Ca2HfTl2TeO8 in Cmc21, orthorhombic by ML-r2SCAN -> electronic contribution to the dielectric constant 4.31